{"formula": "IBrF", "sg": "P1, No. 1", "xc": "ML-r2SCAN+rVV10", "CBM effective mass [m0]": 1.39}
{"formula": "AcSnTe₃", "sg": "C2/m, No. 12", "xc": "ML-r2SCAN+rVV10", "CBM effective mass [m0]": 0.36}
{"formula": "RbLiZnBr₄", "sg": "P2₁/m, No. 11", "xc": "ML-r2SCAN+rVV10", "CBM effective mass [m0]": 0.39}
{"formula": "Mg3GeO5", "sg": "P63mc", "xc": "ML-DFT-r2SCAN", "CBM effective mass [m0]": 0.39}
{"formula": "Mg₃B₂₀", "sg": "R3m, No. 160", "xc": "ML-DFT-HSE06", "CBM effective mass [m0]": 0.41}
{"formula": "Li₂MoO₄", "sg": "C2/c, No. 15", "xc": "ML-r2SCAN+rVV10", "CBM effective mass [m0]": 5.9}
{"formula": "NH4AsO2", "sg": "P21/c", "xc": "ML-r2SCAN+rVV10", "CBM effective mass [m0]": 1.21}
{"formula": "NaGdCaWO₆", "sg": "C2/c, No. 15", "xc": "ML-DFT-r2SCAN", "CBM effective mass [m0]": 2.34}
{"formula": "CsK2InSe3", "sg": "Pmmn", "xc": "ML-r2SCAN+rVV10", "CBM effective mass [m0]": 0.32}
{"formula": "Ba2CuCrO6", "sg": "P21/c", "xc": "ML-r2SCAN+U", "CBM effective mass [m0]": 4.4}
{"formula": "RbNa₂AsS₄", "sg": "I4̄2m, No. 121", "xc": "ML-r2SCAN+rVV10", "CBM effective mass [m0]": 0.75}
{"formula": "Ba₅Al₁₂SnO₂₄", "sg": "P3, No. 143", "xc": "ML-DFT-r2SCAN", "CBM effective mass [m0]": 1.02}
{"formula": "Mg2PbS4", "sg": "Pnma", "xc": "ML-DFT-r2SCAN", "CBM effective mass [m0]": 0.58}
{"formula": "Pb₁₅TaTe₂₄", "sg": "P1, No. 1", "xc": "ML-DFT-r2SCAN", "CBM effective mass [m0]": 1.01}
{"formula": "C₅H₁₈N₂O₂₁Se₆V₃", "sg": "P1, No. 1", "xc": "ML-r2SCAN+U+rVV10", "CBM effective mass [m0]": 21.4}
{"formula": "Ga₃TiO₆", "sg": "Cm, No. 8", "xc": "ML-DFT-r2SCAN", "CBM effective mass [m0]": 0.64}